Learned estimates of DFT results (not calculations)

Q: What does ML-HSE06 give for Pd₈I₃Br₂₁ in No. 15?
A: The high-frequency dielectric constant is 7.97.